Estimated by a model fitted to DFT

fluorite CaF2, Zr-on-Ca substitution immediately neighbouring Si substituting for F by ML-predicted HSE06 (remark: shallow levels aren't counted) → E(+7/+5) − E_VBM 3.15 eV
zinc-blende BN, Al_B-Hf_B pair by ML-predicted HSE06 (remark: shallow levels aren't counted) → transition level above valence band (+1/0) 4.71 eV
monoclinic ZrO2 in P21/c, complex of the S_O substitutional defect and substitutional Si on the Zr site at nearest-neighbour separation by ML-HSE06 (remark: shallow levels aren't counted) → transition level above valence band (+8/+6) 0.24 eV
quartz (SiO2) in P3221, Al on Si's site next to interstitial Fe by ML-predicted HSE06 (remark: shallow levels aren't counted) → transition level above valence band (+1/0) 2.97 eV
beta-Si3N4 in P63/m, nearest-neighbour pair of a vacancy on the Si sublattice and the Sn_Si substitutional defect by ML-HSE06 (remark: shallow levels aren't counted) → transition level for -2/-3 relative to the VBM 3.24 eV
α-Al2O3, Cd_Al substitution next to Y on the Al site by ML-predicted HSE06 (remark: shallow levels aren't counted) → transition level above valence band (+1/0) 0.59 eV
romarchite (SnO), Cr_i-F_i complex by surrogate HSE06 (remark: shallow levels aren't counted) → transition level above valence band (+2/+1) 0.34 eV
rhombohedral LaAlO3, complex of phosphorus replacing an aluminum atom and zirconium on the lanthanum site by surrogate HSE06 (remark: shallow levels aren't counted) → ε(0/-1) − E_V 5.11 eV
baddeleyite-type HfO2, Ag on Hf's site next to interstitial Ni by ML-predicted HSE06 (remark: shallow levels aren't counted) → transition level for +1/0 relative to the VBM 1.18 eV
Hf0.5Zr0.5O2 in hafnia's polar orthorhombic form, with Hf and Zr in alternate (001) planes, Cd_Zr-Ta_Hf pair by surrogate HSE06 (remark: shallow levels aren't counted) → transition level above valence band (-1/-2) 4.98 eV
4H-SiC, complex of F at a site normally held by C and a single Be atom replacing C at nearest-neighbour separation by ML-estimated HSE06 (remark: shallow levels aren't counted) → +1/0 level, VBM-referenced 1.75 eV
wurtzite ZnO, Ge_Zn-Se_O pair by ML-estimated HSE06 (remark: shallow levels aren't counted) → transition level above valence band (+1/0) 2.4 eV
Si2N2O in Cmc21, C_O substitutional defect in the first coordination shell of Mo at a site normally held by Si by ML-estimated HSE06 (remark: shallow levels aren't counted) → ε(+2/+1) − E_V 0.61 eV
wurtzite GaN, extra Li atom between lattice sites directly beside an interstitial F atom by ML-estimated HSE06 (remark: shallow levels aren't counted) → ε(+2/0) above the valence band maximum 0.28 eV
bixbyite In2O3, complex of Cd on the In site and a Li atom at an interstitial site by ML-estimated HSE06 (remark: shallow levels aren't counted) → +2/+1 thermodynamic level (from VBM) 0.12 eV
zinc-blende GaAs in F-43m, extra, interstitial Fe atom beside Te at an As site by ML-predicted HSE06 (remark: shallow levels aren't counted) → thermodynamic charge transition level (+2/+1) from the valence band 0.36 eV
w-AlN, P_N-Sn_Al pair by ML-estimated HSE06 (remark: shallow levels aren't counted) → transition level above valence band (+2/+1) 0.24 eV
alpha-quartz GeO2 in P3121, Mg_Ge-N_O pair by ML-predicted HSE06 (remark: shallow levels aren't counted) → position of the 0/-1 level above the VBM 3.37 eV
monoclinic Ga2O3, Cd_Ga-O_i pair by surrogate HSE06 (remark: shallow levels aren't counted) → -1/-3 ionization level above the VBM 3.59 eV
zinc-blende SiGe, complex of substitutional Y on the Ge sublattice and a Cr atom at an interstitial site, an ordered alloy by ML-estimated HSE06 (remark: shallow levels aren't counted) → ε(+1/0) − E_V 0.51 eV
tetragonal SrTiO3 in I4/mcm, Te substituting for O next to a Mn interstitial by surrogate HSE06 (remark: shallow levels aren't counted) → transition level above valence band (+5/+3) 1.34 eV
c-Si, Bi_Si-Mn_i pair by ML-HSE06 (remark: shallow levels aren't counted) → transition level above valence band (+1/0) 0.83 eV
germanium, one Cr atom in an interstitial position and substitutional Sn on the Ge site side by side by surrogate HSE06 (remark: shallow levels aren't counted) → +2/+1 thermodynamic level (from VBM) 0.09 eV
2H-MoS2 in P63/mmc, oxygen interstitial beside an yttrium atom occupying a molybdenum site by ML-estimated HSE06 (remark: shallow levels aren't counted) → 0/-1 ionization level above the VBM 0.11 eV